- Sr3NiCu2 in No. 62: ML-DFT (r2SCAN) shear modulus 15.2 GPa
- BaYAgSe3 in Cmcm, Sr on Ag's site: ML-r²SCAN+rVV10 with HSE06 band edges (remark: further charges may be stable) transition level above valence band (+1/0) 2.03 eV
- ordered Sr0.5Ca0.5S in No. 166: ML-r²SCAN+rVV10 mean electron effective mass 0.43 m_e
- melt-quenched amorphous Si22.6Al9.4Y7O43.3N17.7: ML-DFT (r2SCAN) (remark: a learned potential made the glass) formation energy -2.52 eV/atom
- MgTaIr2 in No. 139: ML-r²SCAN, quasi-harmonic to first order mean linear thermal expansion at 300 K by r2SCAN 7.5 10⁻⁶/K
- film of hexagonal AuSn (10-11) on cubic ErAs (100): ML-r²SCAN+rVV10 (remark: this method failed a lab check) work of separation 1.25 J/m²
- YSb3Te6 in No. 166, Cl interstitial: an ML model of the study of a defect (r²SCAN+rVV10, against HSE06's band edges) (remark: further charges may be stable) defect's formation energy in mid-gap, under the growth that favours it 1.70 eV
- Fe2Ti7N9 in No. 225, neutral N vacancy, N-rich growth conditions: ML-DFT (r2SCAN) formation energy 1.04 eV
- BaZrO3 in No. 140, Ba and Zr on each other's sites, charge: 0: ML-DFT (r2SCAN) energy to exchange two nearby atoms 6.40 eV
- Sr3InP3 in No. 64: ML-DD-r²SCANH with spin-orbit coupling predicted band gap 1.82 eV
- Pt (001) on top of MnP-structured PtSi (111): ML-r²SCAN+rVV10 (remark: this method failed a lab check) work of separation 3.97 J/m²
- (121)-oriented Y4MgSe5 surface in No. 87: ML-DFT (r2SCAN) work function 2.61 eV